- monoclinic BaBiO(BO3) in C2/m: ML-r²SCAN hole effective mass 3.4 m0
- trigonal TlCd3Cl7 in P3: ML-r²SCAN+rVV10 hole effective mass 2.52 m0